| formula | symmetry | theory | remark | top zone-centre optical mode [cm^-1] |
|---|---|---|---|---|
| LiB3H8 | Pmn21 | ML-r2SCAN+rVV10 | without LO-TO splitting | 2712 |
| BiWTaO6 | P42nm | ML-r2SCAN+U | without LO-TO splitting | 829 |
| Cd<sub>2</sub>CaCl<sub>6</sub> | P-31m | ML-r2SCAN meta-GGA | without LO-TO splitting | 265 |
| Zn<sub>3</sub>Ge<sub>3</sub>SbAs<sub>3</sub>P<sub>2</sub> | P-1 | ML-r2SCAN meta-GGA | without LO-TO splitting | 352 |
| ZnGa2PbN4 | Pc | ML-r2SCANh | without LO-TO splitting | 696 |
| Sr2CoHfO6 | P4/mmm | ML-r2SCAN+U | without LO-TO splitting | 720 |
| Ag<sub>2</sub>Zr | Fd-3m | ML-r2SCAN meta-GGA | without LO-TO splitting | 214 |
| ScCuS<sub>2</sub> | P6<sub>3</sub>mc | ML-r2SCAN meta-GGA | without LO-TO splitting | 380 |
| NiScGaO4 | Imma | ML-r2SCAN meta-GGA | without LO-TO splitting | 695 |
| Hf3O5(O2) | P21/m | ML-r2SCAN meta-GGA | without LO-TO splitting | 937 |
| Fe<sub>2</sub>Zn<sub>2</sub>TeS<sub>4</sub> | Cm | ML-r2SCAN+rVV10 | without LO-TO splitting | 365 |
| RbMgCS<sub>3</sub>F | P-6c2 | ML-r2SCAN meta-GGA | without LO-TO splitting | 1191 |
| Zn2Ge2SbAs3 | C2 | ML-r2SCAN meta-GGA | without LO-TO splitting | 263 |
| V<sub>2</sub>PdO<sub>7</sub> | Pa-3 | ML-r2SCAN meta-GGA | without LO-TO splitting | 1015 |
| TaAlSnO<sub>6</sub> | P4<sub>2</sub>nm | ML-r2SCAN meta-GGA | without LO-TO splitting | 844 |
| VSnMgF<sub>6</sub> | P-31c | ML-r2SCAN+U | without LO-TO splitting | 475 |
| GdCuLuBaO<sub>5</sub> | P2/c | ML-r2SCAN+U | without LO-TO splitting | 639 |
| Ru<sub>3</sub>V<sub>8</sub>TiBa<sub>4</sub>O<sub>32</sub> | P-1 | ML-r2SCAN meta-GGA | without LO-TO splitting | 963 |
| Y<sub>2</sub>Ge<sub>2</sub>O<sub>7</sub> | C2/m | ML-r2SCAN meta-GGA | without LO-TO splitting | 935 |
| CrLiKCl<sub>6</sub> | R32 | ML-r2SCAN+U | without LO-TO splitting | 355 |
| Co<sub>2</sub>Na<sub>7</sub>AgO<sub>6</sub> | C2/m | ML-r2SCAN meta-GGA | without LO-TO splitting | 664 |
| NaMgRhF6 | P-31c | ML-r2SCAN meta-GGA | without LO-TO splitting | 572 |
| AgZr<sub>11</sub>Sb<sub>3</sub>As<sub>2</sub> | R-3m | ML-r2SCAN meta-GGA | without LO-TO splitting | 256 |
| Cs2Li6SiP5HO19 | Cm | ML-r2SCAN meta-GGA | without LO-TO splitting | 1756 |